Calculated results with some random noise added

When an Au_Si substitution next to P substituting for Si in silicon is calculated with approximate HSE06, the binding energy (positive if they attract) (Fermi level at the valence band's top) is 0.2 eV. When the Mg_Si-Mg_Si pair in 4H-SiC is calculated with approximate HSE06 (remark: Mg_Si–Mg_Si can rearrange into a lower defect), the binding energy of the pair in charge state -1 is 0.33 eV. We ran approximate HSE06 on the Ba_Hf-Ta_Hf pair in monoclinic HfO2 (P21/c) and found that its pair binding energy at total charge -3 is -0.25 eV. When the nearest-neighbour configuration of a single Mn atom replacing Ga and substitutional Li on the Ga site in wurtzite GaN is calculated with approximate HSE06, the fixed-charge binding energy for Li_Ga(0) + Mn_Ga(+1) → Li_Ga–Mn_Ga(+1) is 1.26 eV. We ran approximate HSE06 on Mg on Zn's site next to interstitial O in InGaZnO4 (P2/m) (an ordered alloy) and found that its binding energy for Mg_Zn(0) + O_i(-2) → Mg_Zn–O_i(-2) is 0.31 eV. We ran approximate HSE06 on a complex of lanthanum at an aluminum site and substitutional titanium on the aluminum sublattice in α-Al2O3 and found that its fixed-charge binding energy (q = +1) is -0.13 eV. We ran approximate HSE06 on the Zn_In-H_i complex in bixbyite In2O3 (Ia-3) and found that its charge-conserving binding energy for Zn_In(0) + H_i(+1) → Zn_In–H_i(+1) is 0.01 eV. We ran approximate HSE06 on C on the O sublattice as a nearest neighbour of the Zr-on-Si substitution in alpha-quartz SiO2 (P3221) and found that its binding energy for all-neutral constituents is -0.18 eV.